Crystal & Symmetry & Theory & Result \\
\hline
BaP2O6 (barium metaphosphate) & C2/c, No. 15 & ML-r2SCAN & energy separation to the next conduction band 1.1 eV \\
Sc2Ge & Pnma & ML-r2SCAN & interband contribution to ε_2 at 2 eV 18 \\
Ba4CeZr3P8 & R-3m & ML-r²SCAN+rVV10 & estimated SOC-corrected band gap 0.0 eV \\
Sc3CrH4Se6S2 & R3m & ML-r²SCAN+rVV10 & ΔE(VB1–VB2) 0.02 eV \\